1. strontium lanthanum chromium sulfide SrLaCrS4 (space group P1, no. 1): ML-r2SCAN+U and HSE06 electronic permittivity 6.58
2. Nb3V gate electrode on amorphous hafnium oxide: ML-r2SCAN meta-GGA (remark: a learned potential made the glass) unrelaxed work of separation 3.22 J/m²
3. SiGePt4O12 (space group P-1, no. 2): ML-r2SCAN, quasi-harmonic to first order mean linear thermal expansion at 300 K by r2SCAN 4.4 10⁻⁶/K
4. Ta2RhPd (space group I4/mmm): ML-r2SCAN meta-GGA formation energy -0.38 eV per atom
5. Fe in Cu at 500 K: ML-r2SCAN meta-GGA free energy of segregation to grain boundaries -0.15 eV
6. copper diselenide/indium phosphide (001): ML-r2SCAN with HSE06 band edges (remark: this method failed a lab check) electron barrier 0.42 eV
7. MnCo3Te2Se2 (space group P3_121, no. 152): ML-r2SCAN+rVV10 formation energy -0.23 eV per atom
8. Pt3Sn/gallium arsenide (110): ML-r2SCAN with HSE06 band edges (remark: this method failed a lab check) electron barrier 0.66 eV
9. film of gallium selenide (0001) (P6_3/mmc) on titanium disilicide (111) (Fddd): ML-r2SCAN+rVV10 (remark: this method failed a lab check) work of separation 0.30 J/m²
10. β-AlGaO3/β-Al0.75In0.5Ga0.75O3 interface (substrate: β-Sc2O3(001)): an ML model of a dielectric-dependent hybrid with spin–orbit coupling (remark: this method failed a lab check) hole barrier from the first layer into the second -0.20 eV
11. NiV5Mo4 intermetallic (space group P4/mmm, no. 123): ML-r2SCAN meta-GGA shear modulus 67 GPa
12. NiNbFeTa glass (atomic ratio Ni:Nb:Fe:Ta = 78:8:8:6): ML-r2SCAN meta-GGA (remark: a learned potential made the glass; the modulus is about 15% above a fully relaxed glass's) Young's modulus 136 GPa
13. BaV10Te16 (space group P2/c): ML-r2SCAN meta-GGA estimated band gap 0.00 eV
14. Ba3Li2Ag14BiF30 (space group Fdd2, no. 43): ML-r2SCAN meta-GGA (remark: without LO-TO splitting) highest zone-center phonon 477 cm⁻¹
15. dicopper telluride (Cu2Te) (space group Cmcm, no. 63), (013) face: ML-r2SCAN+rVV10 work function 4.62 eV
16. SnPHO3 bilayer: ML-r2SCAN+rVV10 (remark: this method failed a lab check) work of separation 0.320 J/m²
17. film of aluminum antimonide (100) on LiAlSi (100): ML-r2SCAN+rVV10 (remark: this method failed a lab check) work of separation 1.85 J/m²
18. Al–Hf–Y–Ta–O glass (14.9 at.% Al, 8 at.% Hf, 8.4 at.% Y, 5.1 at.% Ta and 63.6 at.% O): ML-r2SCAN with HSE06's shift (remark: a learned potential made the glass; this method failed a lab check) estimated Tauc gap 5.21 eV
19. cesium gadolinium yttrium oxide Cs2GdYO4 (space group P-3m1, no. 164), neutral cesium vacancy, cesium-rich environment: ML-r2SCAN meta-GGA formation energy 3.30 eV
20. distrontium silicate (Sr2SiO4) (space group P2_1/c, no. 14), phosphorus substituting for silicon: ML-HSE06 hybrid DFT (remark: further charges may be stable) transition level above valence band (0/-1) 5.33 eV
21. In0.4375Al0.3125Ga0.25P/Hg0.125Zn0.875S0.6875Se0.3125 on GaAs(001): ML-HSE06 with spin–orbit coupling (remark: this method failed a lab check) hole barrier from the first layer into the second 0.41 eV
22. film of Ca3PN (110) on tungsten diselenide (0001): ML-r2SCAN+rVV10 (remark: this method failed a lab check) work of separation 0.53 J/m²
23. IrGaAl intermetallic (space group Pnma, no. 62), (100) face: ML-r2SCAN meta-GGA surface energy 1.34 J/m²
24. Si–Mg–O–N glass (37.3 at.% Si, 2.8 at.% Mg, 25.2 at.% O and 34.8 at.% N): ML-r2SCAN+rVV10 (remark: a learned potential made the glass) density 2.82 g/cm³